a-As0.35Te0.07S0.58 | ML-r²SCAN+rVV10 (remark: a learned potential made the glass) | Young's modulus 14.7 GPa
Zr0.62Ni0.19B0.19 amorphous alloy | ML-r2SCAN (remark: a learned potential made the glass; the modulus is about 15% above a fully relaxed glass's) | Young's modulus 93 GPa
non-crystalline Bi–Si–O (33.5 at.% Bi, 5.4 at.% Si and 61.1 at.% O) | ML-r²SCAN+rVV10 (remark: a learned potential made the glass) | Young's modulus 45.7 GPa
a-C-N-Si-H (17 at.% N, 16 at.% Si and 9 at.% H, balance C, ρ = 2.856 g/cm³) | ML-r²SCAN+rVV10 (remark: a learned potential made the glass) | Young's modulus 324 GPa
a-Ge0.23Si0.12Sb0.17Te0.48 | ML-r²SCAN+rVV10 (remark: a learned potential made the glass) | Young's modulus 25.3 GPa
a-Y0.93W0.04Ta0.03O1.59 | ML-r²SCAN+rVV10 (remark: a learned potential made the glass) | Young's modulus 111 GPa
a-Si0.35B0.53O0.12 (ρ = 2.184 g/cm³) | ML-r²SCAN+rVV10 (remark: a learned potential made the glass) | Young's modulus 139 GPa
amorphous Sb50Ge18Te32 | ML-r²SCAN+rVV10 (remark: a learned potential made the glass) | Young's modulus 28.9 GPa
Zn0.68Si0.32 amorphous alloy | ML-r2SCAN (remark: a learned potential made the glass; the modulus is about 15% above a fully relaxed glass's) | Young's modulus 74 GPa
amorphous La53Si37Fe10 oxide | ML-r²SCAN+rVV10 (remark: a learned potential made the glass) | Young's modulus 77 GPa
a-SiAlOxNy (Si:Al = 92:8, O:N = 78:22) | ML-r²SCAN+rVV10 (remark: a learned potential made the glass) | Young's modulus 106 GPa
amorphous Al65Si27Co8 oxide | ML-r²SCAN+rVV10 (remark: a learned potential made the glass) | Young's modulus 121 GPa
Fe0.43Hf0.39B0.18 amorphous alloy | ML-r2SCAN (remark: a learned potential made the glass; the modulus is about 15% above a fully relaxed glass's) | Young's modulus 128 GPa
a-Sc0.49B0.51 (ρ = 2.613 g/cm³) | ML-r²SCAN+rVV10 (remark: a learned potential made the glass) | Young's modulus 155 GPa
amorphous Ge31Se52Te17 | ML-r²SCAN+rVV10 (remark: a learned potential made the glass) | Young's modulus 16.9 GPa
Fe0.67Hf0.25Si0.08 amorphous alloy | ML-r2SCAN (remark: a learned potential made the glass; the modulus is about 15% above a fully relaxed glass's) | Young's modulus 130 GPa
a-In0.65Sn0.18Y0.17O1.59 | ML-r²SCAN+rVV10 (remark: a learned potential made the glass) | Young's modulus 112 GPa
a-Ga0.64Zr0.05Sb0.22Se0.09 | ML-r²SCAN+rVV10 (remark: a learned potential made the glass) | Young's modulus 59 GPa
Nb0.84Si0.16 amorphous alloy | ML-r²SCAN+rVV10 (remark: a learned potential made the glass) | Young's modulus 138 GPa
a-W0.77Zr0.14N0.09 | ML-r2SCAN (remark: a learned potential made the glass; the modulus is about 15% above a fully relaxed glass's) | Young's modulus 196 GPa
a-B0.06C0.94 (ρ = 2.406 g/cm³) | ML-r²SCAN+rVV10 (remark: a learned potential made the glass) | Young's modulus 327 GPa
a-Ge0.43Sn0.4In0.17O1.915 | ML-r²SCAN+rVV10 (remark: a learned potential made the glass) | Young's modulus 96 GPa
a-Hf0.64Ti0.28Si0.08O2 | ML-r²SCAN+rVV10 (remark: a learned potential made the glass) | Young's modulus 135 GPa
amorphous Cu56Ti36B5La3 | ML-r2SCAN (remark: a learned potential made the glass; the modulus is about 15% above a fully relaxed glass's) | Young's modulus 93 GPa
amorphous Hf53La38Zr9 oxynitride with 46% N | ML-r²SCAN+rVV10 (remark: a learned potential made the glass) | Young's modulus 112 GPa
a-Si–C (72 at.% Si and 28 at.% C, ρ = 2.442 g/cm³) | ML-r²SCAN+rVV10 (remark: a learned potential made the glass) | Young's modulus 155 GPa
a-Al0.57Zr0.21Hf0.12Si0.1O1.715 | ML-r²SCAN+rVV10 (remark: a learned potential made the glass) | Young's modulus 140 GPa
amorphous Zr31Hf30La28Nb11 oxide | ML-r²SCAN+rVV10 (remark: a learned potential made the glass) | Young's modulus 113 GPa
amorphous Sn4Te96 | ML-r²SCAN+rVV10 (remark: a learned potential made the glass) | Young's modulus 19.9 GPa
amorphous Si77W13La10 oxide | ML-r²SCAN+rVV10 (remark: a learned potential made the glass) | Young's modulus 55 GPa
a-SiZrLaBOxNy (Si:Zr:La:B = 45:27:18:10, O:N = 80:20) | ML-r²SCAN+rVV10 (remark: a learned potential made the glass) | Young's modulus 95 GPa
amorphous B51Al36Hf13 oxynitride with 50% N | ML-r²SCAN+rVV10 (remark: a learned potential made the glass) | Young's modulus 133 GPa